Estimated by a model fitted to DFT

At the ML-predicted HSE06 level, a P–Al defect pair (PO–AlHf) in ordered Hf0.5Zr0.5O2 (space group Pc) (compositionally ordered alloy) shows a binding energy Eb (energy cost of separating the pair) for Al_{Hf}[-] + P_{O}[7+] -> (Al_{Hf}-P_{O})[6+] of 3.45 eV. According to surrogate HSE06, a Sc–Cl defect pair (ScSi–ClC) in 4H-SiC (space group P63mc) has a binding energy Eb (energy cost of separating the pair) for Cl_{C}[3+] + Sc_{Si}[-] -> (Cl_{C}-Sc_{Si})[2+] of 2.28 eV. At the ML-HSE06 level, a Zn–H defect pair (Zn_{i}–H_{i}) in B4 ZnO shows a binding energy Eb (energy cost of separating the pair) for H_{i}[+] + Zn_{i}[2+] + 2 e⁻ -> (H_{i}-Zn_{i})[+] of -0.23 eV. At the surrogate HSE06 level, Br on As's site next to Mo on Al's site in zinc-blende AlAs (space group F-43m) shows a binding energy Eb (energy cost of separating the pair) for p-type limit, EF = Ev of -0.78 eV.